# Properties predicted by machine learning for possibly hypothetical materials

Q: What does ML-HSE give for a-Ga–Sb–S (8 at.% Ga, 14 at.% Sb and 78 at.% S) (remark: a learned potential made the glass)?
A: The predicted bandgap without tail states is 2.01 eV.

Q: What does ML-HSE give for a-Ge–Sb–Te–S (40 at.% Ge, 14 at.% Sb, 21 at.% Te and 25 at.% S) (remark: a learned potential made the glass)?
A: The predicted bandgap without tail states is 1.48 eV.

Q: What does ML-r2SCAN+D3 give for a-Sb–Te–Se (44 at.% Sb, 20 at.% Te and 36 at.% Se) (remark: a learned potential made the glass)?
A: The predicted bandgap without tail states is 1.21 eV.

Task: estimate the ML-r2SCAN+D3 result for a-Ge–Sb–S (28 at.% Ge, 8 at.% Sb and 64 at.% S) (remark: a learned potential made the glass).
Answer: predicted bandgap without tail states 2.28 eV